Estimated by a model fitted to DFT

SiC in F-43m, interstitial O atom [-2], 3C; ML-predicted r2SCAN; migration barrier: 2.86 eV
polar orthorhombic HfO2, nearest-neighbour configuration of N on the O sublattice and the N_O substitutional defect; estimated HSE06; Fermi-level-dependent binding energy at mid-gap: -0.22 eV
HfZrO4 in Pc, Ta on Zr's site next to interstitial F, an ordered alloy; ML-HSE06; charge-conserving binding energy for Ta_Zr(+1) + F_i(0) → Ta_Zr–F_i(+1): -0.02 eV
silicon, nearest-neighbor pair of interstitial Si and Ag replacing a Si atom; ML-HSE06; neutral complex dissociation energy: 3.09 eV
sapphire (Al2O3), Zn on Al's site next to interstitial Al; ML-predicted HSE06; charge-neutral pair binding energy: 8.08 eV
hexagonal GaN, nearest-neighbor pair of a fluorine interstitial and carbon replacing a gallium atom; ML-predicted HSE06; complex binding energy, C_Ga(+1) + F_i(-1) → C_Ga–F_i(0): 1.48 eV
TaN in P-6m2, Re migration by the vacancy mechanism, WC-type, on N's site, paired with a vacancy of N; ML-estimated r2SCAN; migration barrier: 4.89 eV
GaP in F-43m, Ru migration by the interstitial mechanism, zinc-blende, charge +4; estimated r2SCAN; energy barrier for diffusion (excluding formation): 1.94 eV
h-BN, V_B vacancy paired with a Ni_i interstitial; ML-predicted HSE06; binding energy (positive if they attract) (Fermi level at the conduction band's bottom): 2.88 eV
wurtzite ZnO, phosphorus at an oxygen site paired with a Sc_Zn substitution; ML-estimated HSE06; binding energy (positive if they attract) (Fermi level at mid-gap): 0.37 eV
β-Ga2O3, 1NN complex of a single Zr atom replacing Ga with one Na atom in place of a host Ga atom; ML-HSE06; binding energy in the neutral charge state: 3.72 eV
antiferrodistortive SrTiO3, Ge_Ti-Fe_i pair; ML-HSE06 (remark: shallow levels aren't counted); transition level below conduction band (+1/0): 0.1 eV
rhombohedral LaAlO3, single Cu interstitial adjacent to Si substituting for La; ML-predicted HSE06; binding energy (positive if they attract) (between neutral defects): 2.77 eV
Cu2O in Pn-3m, Sc_Cu-K_i pair; ML-predicted HSE06; binding energy with the Fermi level at mid-gap: -0.48 eV
ZrO2 in P42/nmc, migration of interstitial Ti, tetragonal, charge +2; surrogate r2SCAN; kinetic barrier to long-range diffusion: 2.02 eV
cubic GaAs, 1NN complex of one Te atom in place of a host As atom with one Sc atom in place of a host Ga atom; surrogate HSE06; reaction energy gain for Sc_Ga(0) + Te_As(+1) → Sc_Ga–Te_As(+1): 0.09 eV
β-Si3N4, Sn on the Si sublattice next to P on the Si sublattice; ML-predicted HSE06; binding energy (positive if they attract) (P_Si(-3) + Sn_Si(-2) → P_Si–Sn_Si(-5)): -1.33 eV
SiGe, ordered as zinc blende (the real alloy is random), Be on Ge's site next to Bi on Ge's site; estimated HSE06; binding energy for all-neutral constituents: 1.77 eV
alpha-quartz SiO2, Be_i-H_i complex; ML-predicted HSE06; binding energy (positive if they attract) (between neutral defects): 1.63 eV
diamond, Se atom at an interstitial site with charge 0; ML-estimated r2SCAN; migration barrier: 5.28 eV